Surrogate-model predictions for possibly hypothetical materials

Formula & Symmetry & System & Functional & Result \\
\hline
monoclinic NiAsO$_4$ & C2/m, No. 12 & absolute temperature 300 K & ML-r2SCAN+rVV10 & κ$_{lat}$ without phonon-isotope scattering 33 W m⁻¹ K⁻¹ \\
tetragonal Ti$_4$NiPd$_3$ intermetallic & I4/mmm, No. 139 & (101)-oriented surface & ML-r²SCAN & γ$_{surf}$ 1.91 J/m^2 \\